Read every value below as a machine-learned estimate of what the stated method would give, not as a calculation or measurement. Some random noise has been added.

The predicted segregation energy (final minus initial energy as the dopant leaves the semiconductor interior for the best interface site) for LaSi2 on SiGe(110) with Al at an interstitial site at the interface (remark: an idealized interface), using ML-predicted r2SCAN, is -2.9 eV.
Checked the ML-predicted r2SCAN interface segregation energy (referenced to the dopant inside the semiconductor, negative if the best interface site attracts it) for an interstitial Ag atom at the junction of HfSn (relaxed from COD 2310242) and Ge(001) (remark: an idealized interface) and got -2.2 eV.
[ML-predicted r2SCAN] The segregation energy per dopant atom for a single Al atom replacing Si at the buried interface of VGe2-covered SiGe(001) (remark: an idealized interface) is about -0.9 eV.
The ML-predicted r2SCAN interfacial segregation energy for Ti on Si(110) with Ni at an interstitial site at the interface (remark: an idealized interface) is -2.6 eV.
In the ML-predicted r2SCAN description of interstitial Zn at the amorphous Lu0.8Nb0.2O1.7/Ge(001) interface (remark: an idealized interface; a learned potential made the glass), the segregation energy (minimum dopant energy over interface sites minus its energy within the semiconductor) is -2.47 eV.
The bulk-to-interface transfer energy (dopant energy at the best interface site minus that in the semiconductor) for Te occupying one Si site at the Ru (hcp)/SiGe(001) interface (remark: an idealized interface), according to ML-predicted r2SCAN, is -1.61 eV.
As for substitutional N at the interface between amorphous Al2O3 and Si(001) (remark: an idealized interface; a learned potential made the glass), the segregation energy (best interface site versus semiconductor bulk, negative values favour pile-up) with ML-predicted r2SCAN comes out at -1.15 eV.
If ML-predicted r2SCAN is used for P occupying one Si site at the amorphous Ga2O3/Si(001) interface (remark: an idealized interface; a learned potential made the glass), the resulting dopant segregation energy (positive if the dopant prefers the semiconductor interior to every interface site) is -1.11 eV.
Turning to an extra Pd atom between lattice sites at the interface of CuAl on Si(110) (remark: an idealized interface), the ML-predicted r2SCAN minimum segregation energy (interface minus semiconductor interior, at the most favourable site) amounts to -2.11 eV.
Our ML-predicted r2SCAN estimate of the interface segregation energy (lowest-energy interface site minus semiconductor bulk site) for the Mg-on-Ge substitution in the interfacial region of ErSi (CrB type)/Ge(001) (remark: an idealized interface) is -1.76 eV.
We report the ML-predicted r2SCAN minimum segregation energy (interface minus semiconductor interior, at the most favourable site) for the Be-on-Si substitution where PtIn2 meets Si(111) (remark: an idealized interface) as -2.09 eV.
With ML-predicted r2SCAN, the energy of segregation (dopant at the optimal interface site minus dopant in the semiconductor) for PtGe on Si(001) with the Zn interstitial at the interface (remark: an idealized interface) is -2.2 eV.
The ML-predicted r2SCAN result for the interfacial segregation energy of an interstitial O atom in the interfacial region of amorphous SiO2/Ge(001) (remark: an idealized interface; a learned potential made the glass) is -0.5 eV.
Here the dopant segregation energy (best interface site relative to the semiconductor interior, negative if the interface is preferred) for an extra C atom between lattice sites at the boundary between SiGe(001) and a film of Ti (remark: an idealized interface) is given by ML-predicted r2SCAN as -3.2 eV.
Note that the ML-predicted r2SCAN minimum segregation energy (interface minus semiconductor interior, at the most favourable site) for an interface between amorphous TiZrO4 and Ge(001) containing interstitial Nb (remark: an idealized interface; a learned potential made the glass) is about -3.13 eV.
ML-predicted r2SCAN predicts the segregation energy (energy change on moving the dopant from inside the semiconductor to its most stable interface site) for the Nb_i defect located at the SiGe(110)/TaSi2 boundary (remark: an idealized interface) to be -3.1 eV.
